Learned estimates of DFT results for materials that may not exist (not calculations):

crystal  theory  areal energy density of the interface [J m-2]
film of TaV<sub>2</sub> on ZnS(001)  ML-r2SCAN meta-GGA  0.15
film of Be<sub>5</sub>Au on CdS(10-10)  ML-r2SCAN meta-GGA  0.18
film of AuPb<sub>2</sub> on BAs(001)  ML-r2SCAN meta-GGA  0.57
film of VIr on β-Ga<sub>2</sub>O<sub>3</sub>(100)  ML-r2SCAN meta-GGA  0.99
film of Pd<sub>3</sub>Sn on ZnO(000-1)  ML-r2SCAN meta-GGA  1.27
film of Pt<sub>2</sub>Si on InAlAs<sub>2</sub>(110)  ML-r2SCAN meta-GGA  0.68
film of RhBi on Ge(001)  ML-r2SCAN meta-GGA  0.25
LaRh2 on InAs(001)  ML-r2SCAN meta-GGA  -0.24
film of TiOs on 4H-SiC(000-1)  ML-r2SCAN meta-GGA  2.58
film of VSi<sub>2</sub> on CdS(10-10)  ML-r2SCAN meta-GGA  1.57
film of VPd<sub>2</sub> on 6H-SiC(000-1)  ML-r2SCAN meta-GGA  1.10
film of EuSi<sub>2</sub> on Si(001), with interfacial Ir  ML-r2SCAN meta-GGA  0.71